crystal	symmetry	theory	result
Pa₂MgTe₂O₁₀	P1̄, no. 2	ML-r²SCAN shifted to the HSE06 gap	νd 27
InPd₅Nb₂B₂	P4/mbm, no. 127	ML-r2SCAN	Im ε_inter at ħω = 3 eV 13